Surrogate-model predictions

| crystal | method | remark | work of separation W_sep [J/m^2] |
|---|---|---|---|
| film of Cu3Au(111) on tetragonal zirconia-type ZrO2(001) | estimated r2SCAN+rVV10 | this method failed a lab check: a work of adhesion's change between two substrates | 0.8 |
| ZrCl2(0001) grown on InF3(0001) | estimated r2SCAN+rVV10 | - | 0.3 |
| Ce(111) on Al-ended Ti2AlC(0001) (211 MAX structure) | estimated r2SCAN+rVV10 | this method has passed no lab check, and failed one on pairs that react | 2.5 |
| Cs(110) grown on Ni3N(10-11) | estimated r2SCAN+rVV10 | - | 1.2 |
| YCu5(0001) grown on Sn(101) | estimated r2SCAN+rVV10 | - | 2.2 |
| Pt2Si(100) grown on Nb2AlC(0001) | estimated r2SCAN+rVV10 | - | 4.6 |
| P63/mmc Zn(0001) on Fd-3m TiW(110) [bcc (110)] | estimated r2SCAN+rVV10 | - | 3 |
| Dy(0001) grown on Al(111) | estimated r2SCAN+rVV10 | - | 2.5 |
| TmIn3(100) grown on Al(111) | estimated r2SCAN+rVV10 | - | 1.7 |
| HfC(100) grown on BaH2(001) | estimated r2SCAN+rVV10 | this method failed a lab check: work of separation | 0.8 |
| ZrPtGe(101) grown on CuAl(10-1) | estimated r2SCAN+rVV10 | - | 3.2 |
| Tm(0001) grown on TiTc(100) | estimated r2SCAN+rVV10 | - | 4 |
| Rh2P(111) grown on BaI2(001) | estimated r2SCAN+rVV10 | this method failed a lab check: work of separation | 0.7 |
| Imma BaAg2(011) on R-3m LaCuO2(01-12) | estimated r2SCAN+rVV10 | this method failed a lab check: work of separation | 0.8 |
| CuInTe2(110) grown on PbF4(001) | estimated r2SCAN+rVV10 | - | 1.1 |
| TiO(20-1) grown on LaCd(110) | estimated r2SCAN+rVV10 | - | 1.8 |
| Cs2GeF6(111) grown on Li2O(111) | estimated r2SCAN+rVV10 | - | 0.4 |
| CdF2(110) grown on Si(100) | estimated r2SCAN+rVV10 | - | 1.5 |
| Fd-3m SrPd2(111) on P3221 SiO2(10-10) | estimated r2SCAN+rVV10 | this method failed a lab check: work of separation | 2.6 |
| Ag(100) grown on RuO2(101) | estimated r2SCAN+rVV10 | - | 1.3 |
| CaMg2Sb2(10-11) grown on SrMg2Sb2(10-11) | estimated r2SCAN+rVV10 | - | 1.1 |
| FeNi(001) grown on Ni(111) | estimated r2SCAN+rVV10 | - | 4.8 |
| HgIn(01-12) grown on TiSi(110) | estimated r2SCAN+rVV10 | - | 1.6 |
| FeB(210) grown on Cu3TaSe4(100) | estimated r2SCAN+rVV10 | this method failed a lab check: work of separation | 1 |
| Imma BaAg2(011) on I41/a HfGeO4(112) | estimated r2SCAN+rVV10 | this method failed a lab check: work of separation | 1.7 |
| VNi3(001) grown on ScNbO4(11-1) | estimated r2SCAN+rVV10 | this method failed a lab check: work of separation | 2.3 |
| HfMo2(100) grown on LaMg(100) | estimated r2SCAN+rVV10 | - | 2.8 |
| NdGa2(0001) grown on SrIn2P2(0001) | estimated r2SCAN+rVV10 | this method failed a lab check: work of separation | 2.7 |
| NdMg2(110) grown on NdSe(100) | estimated r2SCAN+rVV10 | - | 1.2 |
| Pd3B(110) grown on LaS(100) | estimated r2SCAN+rVV10 | - | 2.2 |
| TbMg(110) grown on Bi2In4S9(001) | estimated r2SCAN+rVV10 | this method failed a lab check: work of separation | 2.5 |
| Pm-3m Ti3AlN(110) on R-3m KHoS2(10-14) | estimated r2SCAN+rVV10 | this method failed a lab check: work of separation | 2 |